Machine-learning estimates, not calculations

Within surrogate r²SCAN+rVV10, the LuMg(100)/AgGaSe2(103) interface (remark: this method failed a lab check: work of separation) is found to have a work of separation of 3.2 J m-2. the Ir(111)/RbDyS2(10-11) interface was studied in surrogate r²SCAN+rVV10 (remark: this method failed a lab check: work of separation), where its work of separation equals 1.23 J m-2.